Values estimated by a neural network for materials that may not exist (not first-principles results).

We ran ML-DFT-HSE06 on interstitial H in Na3AgO2 (Ibam) (remark: further charges may be stable) and found that its (1+/0) defect level above the top of the valence band is 1.54 eV. When neutral V_S in AlBa2S3 (C2/m) (S-rich) is calculated with ML-r2SCAN+rVV10, the formation enthalpy is 4.26 eV. When a Mg(0001) coating on FeSi-structured RhSi(001) is calculated with ML-r2SCAN+rVV10 (remark: this method failed a lab check), the work of separation (WoS) is 2.10 J/m². When the Pm-3m SrMg(100)/R-3m FeIrO2(1-102) interface is calculated with ML-r2SCAN+rVV10 with HSE06 band edges (remark: this method failed a lab check), the n-type SBH is 0.86 eV. When GaW/SiO2 is calculated with ML-DFT-r2SCAN (remark: a learned potential made the glass; this method failed a lab check), the gate electrode EWF is 4.32 eV. We ran ML-DFT-r2SCAN on tetragonal ReTlO4 and found that its formation energy per atom is -1.61 eV atom⁻¹. When an Au(111) coating on X2 oxyorthosilicate-structured Y2SiO5(001) is calculated with ML-r2SCAN+rVV10 (remark: this method failed a lab check), the work of separation (WoS) is 0.77 J/m². We ran an ML model of a learned potential on melt-quenched amorphous Te44As22S17Ga17 and found that its volumetric mass density is 4.88 g/cm³. When Ni3Ti7 (P4/mmm) is calculated with ML-PBEsol with spin–orbit coupling, the ρ(300 K) is 82 uOhm cm. We ran ML-DFT-r2SCAN on melt-quenched amorphous Y0.73Zr0.27OxNy (N/(N+O) = 0.42) (remark: a learned potential made the glass) and found that its total dielectric constant (electronic + ionic) is 22.3. When Rh2Si (1 1 0) (Fm-3m) is calculated with ML-DFT-PBEsol, the specific surface energy is 2.12 J/m². We ran ML-r2SCAN and HSE06 on Li4NpO5 (I4/m) and found that its high-frequency dielectric constant ε∞ is 3.78. We ran ML-r2SCAN+rVV10 on AlBaSbS (R3m) and found that its bulk modulus B0 is 45.0 GPa. When Mg_Ge in chalcopyrite MgGeAs2 (growth conditions most conducive to defect formation) is calculated with ML-r2SCAN+rVV10 with HSE06 band edges (remark: further charges may be stable), the ΔHf (EF = E_VBM + Eg/2) is 1.29 eV. We ran ML-DFT-HSE06 on amorphous Ge31S69 (remark: a learned potential made the glass) and found that its predicted band gap excluding tail states is 3.09 eV. We ran ML-DFT-r2SCAN on GaZn2Ni2 (0001) (P-3m1) and found that its specific surface energy is 1.40 J/m². When PbNaB5O9 (I-4) is calculated with ML-DFT-r2SCAN, the high-frequency dielectric constant ε∞ is 3.22. When Sn2AuPtBa (1 0 0) (P4/nmm) is calculated with ML-DFT-r2SCAN, the specific surface energy is 0.75 J/m². We ran ML-DFT-r2SCAN on InGaP2(001) with a La overlayer and found that its interface energy E_int is -3.87 J/m². When a Pd(111) coating on GeO2(100) (rutile type) is calculated with ML-r2SCAN+rVV10 with HSE06 band edges, the n-type SBH is 0.00 eV. We ran ML-r2SCAN with HSE06 band edges on Ni3Si on 4H-SiC(000-1) (remark: this method failed a lab check) and found that its n-type SBH is 1.15 eV. When Ga2AsP(001) with a V2Ga5 overlayer is calculated with ML-r2SCAN with HSE06 band edges (remark: this method failed a lab check), the n-type SBH is 1.06 eV. When the junction between GaP and In0.8125Al0.1875As0.9375P0.0625, pseudomorphic on InP(001) is calculated with ML-HSE06 with spin–orbit coupling (remark: this method failed a lab check), the conduction-band offset (In0.8125Al0.1875As0.9375P0.0625 minus GaP) is -0.20 eV. We ran ML-DFT-r2SCAN on ordered ZnSe0.5S0.5 (P3m1) and found that its high-frequency dielectric constant ε∞ is 5.84.